Properties predicted by machine learning for materials that may not exist

ML-RPBE run on AcRuSi(210) in Pnma finished: CH₃ adsorption energy (RPBE) = 0.5 eV
ML-r²SCAN+rVV10 run on NiS(101̄1) (R3m)/Al(100) (Fm3̄m), fit 2 (remark: this method failed a lab check) finished: separation work = 2.1 J/m²
ML-r²SCAN+rVV10 with HSE06 band edges run on ZrSe₃(001) (P2₁/m)/PbTe(100) (Fm3̄m) interface finished: valence band step from PbTe to ZrSe₃ = -0.9 eV
ML-r2SCAN run on amorphous Zr₆₅B₁₉La₁₆ (remark: a learned potential made the glass) finished: mass density = 6.2 g cm⁻³
ML-r²SCAN+U run on SrCaVMoO₆ in P2₁ finished: compression modulus = 179 GPa
ML-r²SCAN with hybrid band edges run on a-Hf₀.₈Ti₀.₂O₂ in contact with InAlAs₂ (remark: a learned potential made the glass; this method failed a lab check) finished: conduction band step from InAlAs₂ to Hf₀.₈Ti₀.₂O₂ = 1.3 eV
ML-r²SCAN+rVV10 run on ordered Mg₁.₅Cd₁.₅CrN₄ in P4̄3m finished: predicted band-gap energy = 1.3 eV
ML-r2SCAN run on Rh₆ZnP₄ in P6̄m2 finished: bulk resistivity at room temperature = 76 micro-ohm cm
ML-PBEsol run on Re₄IrRu in P4/mbm finished: modulus of elasticity in shear = 207 GPa
ML-r2SCAN run on Ga2Ge2Sb in I41/amd, (101) surface finished: surface energy per unit area = 0.7 J/m²
ML-HSE06 with spin–orbit coupling run on In₀.₁₂₅Ga₀.₈₇₅As₀.₉₃₇₅P₀.₀₆₂₅/GaSb₀.₃₇₅P₀.₆₂₅ heterostructure on a (001) GaAs substrate (remark: this method failed a lab check) finished: valence band step from GaSb₀.₃₇₅P₀.₆₂₅ to In₀.₁₂₅Ga₀.₈₇₅As₀.₉₃₇₅P₀.₀₆₂₅ = -0.2 eV
an ML model of a dielectric-dependent hybrid with spin–orbit coupling run on PbSn₀.₇₅Ti₀.₂₅O₃/NaTaO₃ heterostructure on a (001) Ba₀.₅Pb₀.₅TiO₃ substrate (remark: this method failed a lab check) finished: valence band step from NaTaO₃ to PbSn₀.₇₅Ti₀.₂₅O₃ = 0.8 eV
ML-r2SCAN run on Ca15Sc(AsS3)(TeS3)15 in P1, (100) surface finished: surface energy per unit area = 0.3 J/m²
ML-HSE06 run on Rb2(H3PO4)(SO4) in P-1 finished: electronic contribution to the dielectric constant = 2.2
ML-r²SCAN with HSE06's shift run on amorphous Te₅₅Sn₄₅ (remark: a learned potential made the glass; this method failed a lab check) finished: predicted Tauc gap energy ET = 0.5 eV
ML-r²SCAN+rVV10 run on amorphous GeO₂-SnO₂ (35 mol% SnO₂, balance GeO₂) (remark: a learned potential made the glass) finished: mass density = 4.8 g cm⁻³